Estimated by a model fitted to DFT

Within surrogate HSE06, substitutional Te on the Si site directly beside interstitial Mn in Si-I is found to have a pair binding energy for a Fermi level at mid-gap of 0.36 eV.
The 1NN complex of one Sn atom in place of a host Ge atom with one Pt atom in place of a host Ge atom in germanium was studied in ML-predicted HSE06, where its pair binding energy (Pt_Ge(-1) + Sn_Ge(0) → Pt_Ge–Sn_Ge(-1)) equals 0.1 eV.
The Ge vacancy and Al on the Si sublattice side by side in SiGe, ordered as zinc blende (the real alloy is random) was studied in surrogate HSE06, where its complex binding energy for total charge -1 equals 0.81 eV.
Zn at an interstitial site adjacent to one Y atom in place of a host Zn atom in crystalline InGaZnO4, with Ga and Zn ordered in rows was studied in ML-HSE06, where its charge-conserving binding energy for Y_Zn(+1) + Zn_i(0) → Y_Zn–Zn_i(+1) equals 0.34 eV.
Within surrogate HSE06, Mg in place of one Hf atom next to a N_i interstitial in HfZrO4 (space group Pc) (an ordered alloy) is found to have a binding energy for Mg_Hf(-2) + N_i(+3) → Mg_Hf–N_i(+1) of 2.39 eV.
Within ML-predicted HSE06, a single Sn atom replacing C adjacent to Sb on the C sublattice in diamond is found to have a neutral binding energy of -3.4 eV.
A single C atom replacing O and Si at a site normally held by O side by side in cubic Sc2O3 was studied in ML-HSE06, where its binding energy (positive if they attract) (C_O(+1) + Si_O(0) → C_O–Si_O(+1)) equals 3.92 eV.
The Fe_Si-Ge_Si complex in low quartz (SiO2) was studied in ML-estimated HSE06, where its pair binding energy (Fe_Si(0) + Ge_Si(0) → Fe_Si–Ge_Si(0)) equals 0.06 eV.
A complex of Ge replacing a Hf atom and an In_Si substitution in HfSiO4 (space group I41/amd) was studied in ML-HSE06, where its Fermi-level-dependent binding energy at the valence band's top equals 0.44 eV.
Within estimated HSE06, lithium substituting for hafnium paired with a nitrogen atom occupying an oxygen site in HfO2 (space group Pca21) is found to have an energy gain upon Li_Hf(-1) + N_O(+3) → Li_Hf–N_O(+2) of 3.94 eV.
Within estimated HSE06, nickel substituting for gallium paired with an extra, interstitial chlorine atom in zinc-blende GaSb is found to have an association energy for Ni_Ga(-1) + Cl_i(0) → Ni_Ga–Cl_i(-1) of 0.27 eV.
Within ML-HSE06, the F_O-Na_Al pair in α-Al2O3 (space group R-3c) is found to have a charge-neutral pair binding energy of 8.13 eV.
Substitutional Te on the As site directly beside the Co interstitial in cubic GaAs was studied in estimated HSE06, where its binding energy, neutral complex from neutral partners equals -0.22 eV.
Within surrogate HSE06, P on O's site next to interstitial O in bixbyite In2O3 (space group Ia-3) is found to have a binding energy (positive if they attract) (P_O(+3) + O_i(0) → P_O–O_i(+3)) of 2.91 eV.
Within ML-HSE06, the C_Si-K_i complex in 3C-SiC (space group F-43m) is found to have a binding energy with the Fermi level at the conduction band's bottom of 0.41 eV.
Within ML-HSE06, the nearest-neighbour pair of Y occupying one La site and Sn occupying one La site in hexagonal La2O3 is found to have a E_B (neutral) of 0.06 eV.